These calculated values have been blurred a little, so none is exact.

Modelling GaAs0.625Sb0.375/Hg0.3125Mg0.6875S on GaAs0.625Sb0.375(110) with approximate HSE06 + SOC, one finds that the VBO (GaAs<sub>0.625</sub>Sb<sub>0.375</sub> relative to Hg<sub>0.3125</sub>Mg<sub>0.6875</sub>S) is about 2.00 eV.
This section concerns the Ge/Si<sub>1−x</sub>Ge<sub>x</sub> (x = 0.65625) heterojunction, coherently strained to (001)-oriented Ge, whose VBO (Ge relative to Si<sub>0.34375</sub>Ge<sub>0.65625</sub>) in approximate HSE06 + SOC is about 0.11 eV.
Based on approximate HSE06 + SOC, the VBO (Ge<sub>0.9375</sub>Sn<sub>0.0625</sub> relative to Si<sub>0.15625</sub>Ge<sub>0.84375</sub>) for the Ge<sub>1−x</sub>Sn<sub>x</sub> (x = 0.0625)/Si<sub>1−x</sub>Ge<sub>x</sub> (x = 0.84375) heterojunction, coherently strained to (001)-oriented Ge is estimated at 0.26 eV.
Our approximate HSE06 + SOC estimate of the VBO (InAs<sub>0.1875</sub>P<sub>0.8125</sub> relative to In<sub>0.8125</sub>Ga<sub>0.1875</sub>As<sub>0.3125</sub>P<sub>0.6875</sub>) for the InAs<sub>1−x</sub>P<sub>x</sub> (x = 0.8125)/In<sub>0.8125</sub>Ga<sub>0.1875</sub>As<sub>0.3125</sub>P<sub>0.6875</sub> heterojunction, coherently strained to (001)-oriented InP is about -0.23 eV.
For Zn0.1875Mg0.8125S/Ge on Ge(110), we find the approximate HSE06 + SOC VBO (Zn<sub>0.1875</sub>Mg<sub>0.8125</sub>S relative to Ge) to be about -2.85 eV.
For reference, the approximate HSE06 + SOC VBO (In<sub>0.4375</sub>Ga<sub>0.5625</sub>As<sub>0.5</sub>P<sub>0.5</sub> relative to In<sub>0.0625</sub>Al<sub>0.9375</sub>As) for the In<sub>0.4375</sub>Ga<sub>0.5625</sub>As<sub>0.5</sub>P<sub>0.5</sub>/In<sub>x</sub>Al<sub>1−x</sub>As (x = 0.0625) heterojunction, coherently strained to (001)-oriented InP is about 0.3 eV.
For reference, the approximate HSE06 + SOC VBO (In<sub>0.0625</sub>Al<sub>0.4375</sub>Ga<sub>0.5</sub>N relative to In<sub>0.1875</sub>Ga<sub>0.8125</sub>N) for the In<sub>0.0625</sub>Al<sub>0.4375</sub>Ga<sub>0.5</sub>N/In<sub>x</sub>Ga<sub>1−x</sub>N (x = 0.1875) heterojunction, coherently strained to (10−10)-oriented GaN (remark: this method failed a lab check: barrier for holes) is -0.67 eV.
Approximate dielectric-dependent hybrid + SOC puts the VBO (KTa<sub>0.75</sub>Nb<sub>0.25</sub>O<sub>3</sub> relative to Y<sub>0.5</sub>Bi<sub>0.5</sub>ScO<sub>3</sub>) for KTa0.75Nb0.25O3/Y0.5Bi0.5ScO3 on SrHf0.5Sn0.5O3(001) at about -0.8 eV.
Approximate HSE06 + SOC puts the VBO (In<sub>0.125</sub>Ga<sub>0.875</sub>N relative to Al<sub>0.5</sub>Ga<sub>0.5</sub>N) for In0.125Ga0.875N/Al0.5Ga0.5N on GaN(0001) (remark: this method failed a lab check: barrier for holes) at 0.34 eV.
In the case of the β-(Al<sub>x</sub>Ga<sub>1−x</sub>)<sub>2</sub>O<sub>3</sub> (x = 0.375)/β-(Al<sub>x</sub>Ga<sub>1−x</sub>)<sub>2</sub>O<sub>3</sub> (x = 0.125) heterojunction, coherently strained to (001)-oriented β-Al<sub>0.75</sub>Ga<sub>1.25</sub>O<sub>3</sub> (remark: this method failed a lab check: barrier for holes), the VBO (β-Al<sub>0.75</sub>Ga<sub>1.25</sub>O<sub>3</sub> relative to β-Al<sub>0.25</sub>Ga<sub>1.75</sub>O<sub>3</sub>) from approximate dielectric-dependent hybrid + SOC is about -0.06 eV.
If approximate HSE06 + SOC is used for the AlAs<sub>1−x</sub>P<sub>x</sub> (x = 0.375)/In<sub>x</sub>Ga<sub>1−x</sub>P (x = 0.625) heterojunction, coherently strained to (110)-oriented GaAs, the resulting VBO (AlAs<sub>0.625</sub>P<sub>0.375</sub> relative to In<sub>0.625</sub>Ga<sub>0.375</sub>P) is -0.16 eV.
For the GaAs<sub>1−x</sub>Sb<sub>x</sub> (x = 0.875)/GaSb heterojunction, coherently strained to (001)-oriented GaAs<sub>0.125</sub>Sb<sub>0.875</sub>, the approximate HSE06 + SOC VBO (GaAs<sub>0.125</sub>Sb<sub>0.875</sub> relative to GaSb) is -0.12 eV.
According to approximate dielectric-dependent hybrid + SOC, the VBO (BaSn<sub>0.5</sub>Ti<sub>0.5</sub>O<sub>3</sub> relative to PbZr<sub>0.75</sub>Sn<sub>0.25</sub>O<sub>3</sub>) for the BaSn<sub>x</sub>Ti<sub>1−x</sub>O<sub>3</sub> (x = 0.5)/PbZr<sub>x</sub>Sn<sub>1−x</sub>O<sub>3</sub> (x = 0.75) heterojunction, coherently strained to (001)-oriented BaSn<sub>0.5</sub>Ti<sub>0.5</sub>O<sub>3</sub> equals -0.81 eV.
The entry for the PbHf<sub>x</sub>Ti<sub>1−x</sub>O<sub>3</sub> (x = 0.5)/AgSbO<sub>3</sub> heterojunction, coherently strained to (001)-oriented SrTiO<sub>3</sub> records the approximate dielectric-dependent hybrid + SOC VBO (PbHf<sub>0.5</sub>Ti<sub>0.5</sub>O<sub>3</sub> relative to AgSbO<sub>3</sub>) as 0.82 eV.
